Machine-learning estimates, not calculations

## wurtzite ZnO, extra F atom between lattice sites and the Cd-on-Zn substitution on neighbouring sites
surrogate HSE06 results
binding energy for Cd_Zn(0) + F_i(-1) → Cd_Zn–F_i(-1): 0.19 eV

## bixbyite indium oxide, interstitial vanadium atom next to phosphorus incorporated on the oxygen sublattice
ML-HSE06 results
complex binding energy (isolated defects minus complex) for P$_{O}^{×}$ + vanadium$_{i}^{••}$ → (P$_{O}$–vanadium$_{i}$)$^{••}$: 1.68 eV

## crystalline InGaZnO4, with Ga and Zn ordered in rows, Lu substituting for In directly beside a single F atom replacing O
estimated HSE06 results
neutral complex dissociation energy: 0.12 eV

## zircon, ZrSiO4, interstitial Pt in the +2 charge state
ML-predicted r2SCAN results
diffusion barrier: 1.09 eV

## monoclinic HfO2, H at an interstitial site directly beside Cu at an interstitial site
estimated HSE06 results
binding energy (positive if they attract) (Cu_i(-1) + H_i(-1) → Cu_i–H_i(-2)): 0.15 eV

## monoclinic ZrO2 (space group P21/c), Ti on the Zr sublattice next to a single Co interstitial
estimated HSE06 results
equilibrium binding energy at the conduction band's bottom: 0.29 eV

## cubic BAs (space group F-43m), complex of rhenium on the boron site and a Re_B substitution
ML-predicted HSE06 results
complex binding energy for total charge 0: 0.75 eV

## HfSiO4 (space group I41/amd), P(O) diffusing via V(O) [+3], zircon-type
estimated r2SCAN results
migration barrier: 2.55 eV